At the ML-r²SCAN+rVV10 level, Ni(001)/TiSi2(111) (C49 type) (remark: this method failed a lab check) shows a W_sep of 4.26 J/m2. At the ML-DFT-PBEsol level, Ag3 Au1 Ge2 in Pm shows an electrical resistivity at 300 K of 14.8 μΩ cm. According to ML-r²SCAN+U, Mn1 Ni1 O6 Si2 in R3 has a hole mass of 11.6 m₀. At the ML-r²SCAN+rVV10 level, a single Ni ↔ Hf site swap in nickel hafnium selenide NiHf3Se6 in P63cm (charge: 0) shows a ΔE for site exchange of a nearby atom pair of 2.00 eV.